Properties predicted by machine learning for possibly hypothetical materials (not simulated directly)

Formula; Symmetry; Functional; Formation energy [eV per atom]
PdPbS3; P-1; ML-r2SCAN+rVV10; -0.40
Pt5InSb; P4/mmm; ML-DFT-r2SCAN; -0.41
La24Si10HgBi; Immm; ML-DFT-r2SCAN; -0.58
Cr2Cu3As7O22; R3c; ML-r2SCANh; -1.35
H7Ni12MnO32; Cm; ML-r2SCAN+U; -0.84
TiCoNi2Sb4; Cmme; ML-r2SCAN+rVV10; -0.24
Hf3CN2; C2/c; ML-DFT-r2SCAN; -1.68
AgNb(AsO4)2; P-3m1; ML-DFT-r2SCAN; -1.57
CoScO3; Ibca; ML-r2SCAN+rVV10; -2.52
BiCuP2S6; P-1; ML-r2SCAN+rVV10; -0.34
K3EuSb2O6; P-3m1; ML-DFT-r2SCAN; -2.02
Cd2TeO5; C2/c; ML-r2SCAN+rVV10; -1.30
ZnLa3HfN5; C2/m; ML-DFT-r2SCAN; -1.42
Al3VCd3HgF20; P2/c; ML-r2SCAN+U; -3.12
V3RhPt4; Pmma; ML-DFT-r2SCAN; -0.58
Mg8Te; I4/mmm; ML-DFT-r2SCAN; -0.11
Mn2TaSi; Fm-3m; ML-DFT-r2SCAN; -0.24
Hf5VN6; C2/m; ML-DFT-r2SCAN; -1.80
K4InO3; P-1; ML-DFT-r2SCAN; -1.39
RbTiCl4; C2/c; ML-r2SCAN+U; -2.07
Gd2Mg7ZrO12; Pna21; ML-DFT-r2SCAN; -3.20
PtSnO4; Cmmm; ML-DFT-r2SCAN; -1.21
O2FePt8; Fmmm; ML-DFT-r2SCAN; -0.16
CsGeBr3; Pnma; ML-HSE06+D3; -1.18